# Predictions of a model fitted to DFT

When a cobalt-on-magnesium substitution in MgSe [F-43m] is calculated with an ML model of the study of a defect (r2SCAN+rVV10, against HSE06's band edges, with one trapped carrier's self-interaction removed) (remark: further charges may be stable), the defect's formation energy in mid-gap, under the growth that favours it is 0.42 eV.